Estimates, from a fitted model

Columns: ML-estimated fundamental gap [electronvolts]; ML-estimated enthalpy of formation ΔH_f [eV per atom]; ML-estimated thermal conductivity [W m⁻¹ K⁻¹]
Pb₂Ti₄Cl₂O₉: 2.91, -2.64, 1.8
Sr₀.₃Zn₀.₇FBiS₂: 1.21, -1.38, 1.1
Pr₂GeS₅: 2.38, -1.69, 1.4
Cd9Ge3Bi2Sb6Te27: 0.53, -0.26, 0.45
Ba₃K₂C₃O₉F₂: 6.10, -2.62, 1.2
Ba₁.₇Sr₀.₃ZnSi₂S₇: 4.01, -1.53, 1.0
Li₁.₈K₀.₂Ge₂O₅: 5.41, -2.15, 3.5
HfSe1.8Te0.2: 0.77, -1.42, 3.0
YNbPb₂O₆: 3.06, -2.48, 1.2
Cl0.2Br0.8 (Cmce): 2.09, -0.10, 0.9
Ba2GeS2Se2: 2.67, -1.66, 0.9
Ag2.7Sb0.3CoC6N6: 3.93, 0.36, 1.4
CuCa₂As₂O₈: 3.06, -2.14, 3.2
Zn₄NaK₉Ge₄S₁₇: 3.26, -1.12, 1.0
MgSbS₂: 1.78, -0.94, 2.3
WMgSrBaO₆: 3.52, -3.01, 2.8
H₃CaMnN₃: 1.98, -0.50, 4.7
Tl₂SI₆: 1.66, -0.24, 0.51
ZnFe0.4Ga1.6O4: 2.97, -2.07, 6.0
barium praseodymium aluminum telluride (Ba₂PrAlTe₅) (Cmc2₁, #36): 1.44, -1.54, 0.54
Sb₂Se₂.₇₆S₀.₂₄: 1.16, -0.26, 0.79
lead nickel oxide (PbNi₂O₄): 1.42, -1.16, 5.1
thulium gallium sulfide (TmGaS₃): 2.86, -1.62, 2.0
NiSbSeO: 0.87, -0.73, 5.3
Cs₂KBiI₂Cl₄: 2.59, -1.58, 0.32
RbLi3S2: 4.19, -1.48, 3.0
Al0.71Ga0.29P: 2.44, -0.71, 27
Li2HgSnSe4: 1.50, -0.74, 1.4
zinc copper tungsten oxide (ZnCuW₃O₈) (P6₃mc, #186): 1.30, -1.86, 3.7
rubidium zinc indium selenide (RbZn₄In₅Se₁₂): 1.97, -0.78, 1.4
Rb3Ga3Ge7Se20: 2.28, -0.67, 0.67
HCdBO₃: 4.43, -1.86, 2.9